Calculated results with some random noise added

approximate DFT-r2SCAN run on diamond-cubic Ge, diffusion of the Si_Ge-V_Ge complex, 2- charge state, unpaired electrons: 2 (remark: The lowest form has the vacancy as far from the guest as the definition allows, so they may repel, and be kept together only by the definition; At the lowest form or the saddle a carrier is only weakly bound, and spreads over much of the supercell; If the spin changes on the way, to 0 unpaired electrons, the barrier in r2SCAN could be as low as 0.39 eV; If the spin changes on the way, to 0 unpaired electrons, the barrier in HSE06 could be as low as 0.41 eV) finished: migration barrier (in all three dimensions) = 0.6 eV
approximate DFT-HSE06 run on zinc-blende AlAs, diffusion of the Sb_As-V_As complex, 1- charge state finished: migration barrier (in all three dimensions) = 3.22 eV
approximate DFT-HSE06 run on wurtzite AlN, diffusion of the Be_Al-V_Al complex, 4- charge state (remark: The guest and the vacancy have formal charges of one sign, so they may repel, and be kept together only by the definition) finished: migration barrier (within the (0 0 1) plane) = 2.21 eV
approximate DFT-HSE06 run on Sc2O3 (space group Ia-3), Au migration by the interstitial mechanism, bixbyite, charge +1 finished: migration barrier (in all three dimensions) = 1.4 eV